Estimated by a model fitted to DFT

bixbyite In₂O₃ [Ia-3], substitutional Ti impurity at the In site adjacent to a substitutional Ta impurity at the In site (Ti(In)–Ta(In))
functional: ML-hybrid DFT (HSE06)
binding energy E_b (positive = bound) for Ta(In)•• + Ti(In)• → (Ta(In)–Ti(In))•••: -0.51 eV

monoclinic ZrO₂, substitutional Ta impurity at the Zr site adjacent to a substitutional Nb impurity at the Zr site (Ta(Zr)–Nb(Zr))
functional: estimated hybrid DFT (HSE06)
binding energy E_b (positive = bound) for neutral pair from neutral constituents: 0.39 eV

ZnO, F in an interstitial position adjacent to a substitutional N impurity at the O site (Fᵢ–N(O))
functional: surrogate hybrid DFT (HSE06)
binding energy E_b (positive = bound) for N(O)× + Fᵢ′ → (N(O)–Fᵢ)′: 0.32 eV

4H-SiC [P6₃mc], substitutional P impurity at the C site adjacent to a substitutional Au impurity at the Si site (P(C)–Au(Si))
functional: estimated hybrid DFT (HSE06)
remark: shallow levels aren't counted
transition level ε(+1/0) measured from the VBM: 0.38 eV

ZnSe, Brᵢ diffusion, q=+1
functional: estimated DFT (r2SCAN)
migration barrier: 0.54 eV

bixbyite Y₂O₃ [Ia-3], Bᵢ diffusion, q=+1
functional: ML-DFT (r2SCAN)
migration barrier: 1.51 eV

sinoite (Si₂N₂O), Si self-interstitial adjacent to a substitutional Be impurity at the Si site (Siᵢ–Be(Si))
functional: surrogate hybrid DFT (HSE06)
remark: shallow levels aren't counted
transition level ε(0/−1) measured down from the CBM: 2.03 eV

monoclinic HfO2 [P21/c], Ag on Hf's site next to interstitial F
functional: ML-estimated hybrid DFT (HSE06)
binding energy E_b (positive = bound) for E_F = E_v + E_g/2: -0.09 eV